triclinic GeRu3S4O4 (space group P-1) by ML-r2SCAN => εs 17.0
orthorhombic Cu2ZrF8 (space group Pnma) by ML-r2SCAN => εs 7.9
triclinic Na2Cu5Ti4O14 (space group P-1) by ML-PBEsol+U => εs 30.1
monoclinic Ba4HgSn11O16 (space group Pm) by ML-r2SCAN => εs 15.4
Li2V4CrO9 (space group P21/c) by ML-r2SCAN+U and HSE06 => εs 15.4
hexagonal cesium nickel chloride (space group P63/mmc) by ML-r2SCAN+U and HSE06 => εs 6.11
Rb3Ba2UO6 (space group C2/m) by ML-r2SCAN+U, with HSE06's ε∞ => εs 14.4
monoclinic C14H16N2O2S4 (space group P21/c) by ML-r2SCAN and r2SCAN+rVV10 => εs 4.29
monoclinic SrC2O5 (space group Pc) by ML-HSE06 => εs 6.48
Ra2B2O5 (space group P21/c) by ML-r2SCAN => εs 9.4
monoclinic Ca2HfSiO6 (space group P21/c) by ML-HSE06 => εs 21.0
tetragonal Gd2MgO4 (space group I4/mmm) by ML-r2SCAN => εs 41.2
rhombohedral SmBi3O6 (space group R3) by ML-PBEsol+U => εs 36.8
triclinic Mn3V3Pd2O16 (space group P1) by ML-r2SCAN+U and HSE06 => εs 12.7
monoclinic lithium dysprosium tetraphosphate (space group C2/c) by ML-r2SCAN => εs 6.16
tetragonal yttrium molybdate (space group P-421m) by ML-r2SCAN => εs 8.4
orthorhombic KNbB2O6 (space group Pmn21) by ML-r2SCAN and HSE06 => εs 10.1
monoclinic Sr10As2S7 (space group P21/c) by ML-r2SCAN and r2SCAN+rVV10 => εs 12.8
triclinic Sc3Ta4TiVO18 (space group P-1) by ML-r2SCAN, with HSE06's ε∞ => εs 28.5
triclinic KAgPbAs2S5 (space group P-1) by ML-r2SCANh => εs 17.8
rhombohedral lithium hexafluorotantalate (space group R-3) by ML-r2SCAN => εs 6.03
orthorhombic yttrium cobaltite (space group Pnma) by ML-r2SCAN+U, with HSE06's ε∞ => εs 14.5
monoclinic RbLi2Mg6Ga2Bi3P4 (space group P21/c) by ML-HSEsol => εs 15.3
triclinic Ba2NbPoOF11 (space group P-1) by ML-r2SCAN => εs 12.3
cubic LuMg6TaCO12 (space group Fm-3m) by ML-PBEsol => εs 14.4
orthorhombic scandium metaphosphate (space group Pmmm) by ML-r2SCAN and r2SCAN+rVV10 => εs 5.54
tetragonal BaSrYBiO6 (space group P42/n) by ML-r2SCAN => εs 22.1
monoclinic AgTa(PO4)2 (space group C2/m) by ML-r2SCAN => εs 10.6
CuSiF6·4H2O (space group P21/c) by ML-r2SCAN+rVV10 and HSE06 => εs 4.81
tetragonal Lu2CdSe4 (space group I4/mmm) by ML-r2SCAN => εs 21.3
Sr3La4O9 (space group R3) by ML-r2SCAN => εs 22.6
triclinic BaCaB5O9Cl·H2O (space group P1) by ML-r2SCAN => εs 9.1